- Zr3TlC in Pm-3m, (100) surface: an ML model of the study of adsorption in HSE06+D4 (starting from r2SCAN+rVV10's structures) HSE06+D4 adsorption energy of sulfur -3.9 eV
- BiHf in P-3m1, no. 164, (0001) slab: ML-RPBE DFT (RPBE) adsorption energy for N* -1.5 eV
- Re3Rh in Fm-3m, (210) surface: ML-RPBE ΔE_ads(H2O) at the RPBE level -0.4 eV
- Sc2Pd5Sn in Cmmm, no. 65, (010) slab: ML-RPBE DFT (RPBE) adsorption energy for H* -0.2 eV
- YMo2N5 in P4/mmm, no. 123, (201) slab: ML-RPBE DFT (RPBE) adsorption energy for Cl* -0.7 eV
- Ge3AlN in Cmcm, no. 63, (130) slab: ML-RPBE DFT (RPBE) adsorption energy for O* -0.7 eV
- V3SiC2 in P6_3/mmc, no. 194, (10-10) slab: ML-BEEF-vdW, on RPBE's structures energy of adsorption Ead of nitrogen at the BEEF-vdW level -0.8 eV
- Ho2Pt2Pb in Cmmm, (010) surface: ML-DFT-r2SCAN chlorine adsorption energy calculated with the r²SCAN functional -2.4 eV
- RbMgP in P4/nmm, no. 129, (001) slab: an ML model of the study of adsorption in HSE06 (starting from r2SCAN+rVV10's structures) HSE06 adsorption energy of CO -0.2 eV
- ReMo5Rh6W3O12 in P2/m, no. 10, (201) slab: an ML model of the study of adsorption in HSE06 (starting from r2SCAN's structures) H adsorption energy (HSE06) -1.0 eV
- YRuSi in P4/nmm, no. 129, (101) slab: an ML model of the study of adsorption in HSE06+D4 (starting from r2SCAN's structures) adsorption energy E_ads of CO calculated using HSE06 with the D4 dispersion correction -3.0 eV
- Na2BiPO6 in Cmcm, no. 63, (001) slab: an ML model of the study of adsorption in HSE06 (starting from r2SCAN's structures) HSE06 adsorption energy of NH3 -1.1 eV
- CaPdIn in Pnma, no. 62, (100) slab: ML-BEEF-vdW, on RPBE's structures energy of adsorption Ead of hydrogen at the BEEF-vdW level -0.1 eV
- LaCo3P2 in P6/mmm, no. 191, (30-31) slab: ML-RPBE DFT (RPBE) adsorption energy for H* -0.6 eV
- Ce3Y3Pd2N2 in Cmcm, (011) surface: ML-DFT-r2SCAN hydrogen adsorption energy calculated with the r²SCAN functional -1.0 eV
- Ti3CuAl3Ge2 in P-62m, no. 189, (10-10) slab: ML-DFT-r2SCAN hydrogen adsorption energy calculated with the r²SCAN functional -0.7 eV
- Ba4Mn3 in I-43d, no. 220, (100) slab: ML-RPBE DFT (RPBE) adsorption energy for C* 2.4 eV
- Bi2CrIrTe2 in P2_1, no. 4, (10-2) slab: ML-RPBE DFT (RPBE) adsorption energy for H* -0.2 eV
- MnCr3O6 in P2_1, no. 4, (001) slab: an ML model of the study of adsorption in HSE06+D4 (starting from r2SCAN's structures) HSE06+D4 adsorption energy of hydrogen -0.3 eV
- MoTaC2 in R-3m, (10-14) surface: an ML model of the study of adsorption in HSE06+D4 (starting from r2SCAN's structures) HSE06+D4 adsorption energy of oxygen -0.1 eV
- Mg3Zn2Hf5N10 in P-3m1, no. 164, (01-13) slab: ML-DFT-r2SCAN oxygen adsorption energy calculated with the r²SCAN functional 0.7 eV
- Na2MgSn5Pd2 in C2/m, no. 12, (31-2) slab: ML-RPBE ΔE_ads(CO) at the RPBE level -0.4 eV
- Cr3S4 in C2/m, no. 12, (20-3) slab: ML-RPBE ΔE_ads(CO) at the RPBE level -0.7 eV
- ZnS2 in P2/m, (001) surface: an ML model of the study of adsorption in HSE06 (starting from r2SCAN's structures) O adsorption energy (HSE06) 1.9 eV